Task: estimate the ML-r2SCAN+rVV10 result for the Ag(111)/β-gallia-type Ga2O3(010) interface (remark: this method failed a lab check).
Answer: work of adhesion (at most twice the metal's surface energy) 1.2 J/m²

Task: estimate the ML-r2SCAN+rVV10 result for the Mg(0001)/B-terminated ZrB2(0001) interface (remark: this method failed a lab check).
Answer: work of adhesion (at most twice the metal's surface energy) 1.3 J/m²

Q: What does ML-r2SCAN+rVV10 give for the Bi(0001)/Pd2Si(11−21) interface (remark: this method failed a lab check)?
A: The work of adhesion (at most twice the metal's surface energy) is 0.6 J/m².

Q: What does ML-r2SCAN+rVV10 give for the Cu(001)/LiF(110) interface (remark: this method failed a lab check)?
A: The work of adhesion (at most twice the metal's surface energy) is 0.6 J/m².